Approximate values from a learned model for known or invented materials (not simulated directly)

At the ML-r²SCAN level, VLi2AgS4 (I-42m) shows a B0 of 40.9 GPa.
According to ML-r²SCAN with hybrid band edges, amorphous Nd0.8Tm0.2O2.06N0.23/GaN (remark: a learned potential made the glass; this method failed a lab check; 4f levels left out) has a conduction-band offset ΔEc (Nd0.8Tm0.2O2.06N0.23 minus GaN) of 1.43 eV.
According to ML-r²SCAN+rVV10, amorphous Y68Zr17Al9La6 oxide (remark: a learned potential made the glass) has a material density of 5.13 g/cm^3.
At the ML-r²SCAN level, SrPd2SiSb (I4mm) shows a plasma frequency ωp of 4.96 eV.
According to ML-r²SCAN, MgSr deposited on amorphous SiO2 (remark: a learned potential made the glass; this method failed a lab check) has a gate electrode EWF of 2.91 eV.
According to ML-r²SCAN, InTlScCsF8 (Imma) has a rigidity modulus of 21.0 GPa.
At the ML-r²SCAN+U level, FeNbPuCa3O10 (R3c) shows a mh* of 4.3 m_0.
At the ML-r²SCAN level, In8Al7BSe24 (Cmc21) shows an E_form of -0.78 eV per atom.
According to ML-r²SCAN+rVV10, the (100) surface of GaKFr2Cl6 (Fm-3m) has a valence band maximum below the vacuum level of 6.26 eV.
At the ML-r²SCAN level, the (110) surface of PbAgTlP2S5 (P-1) shows a surface formation energy of 0.18 J m⁻².
At the ML-HSE level, LiSbF4 (P21/c) shows a high-frequency dielectric constant of 2.48.
At the ML-HSE level, Cr on Cu's site in La3CuSnSe7 (P63) (remark: further charges may be stable) shows a charge-state transition level (+/0) referenced to the VBM of 1.50 eV.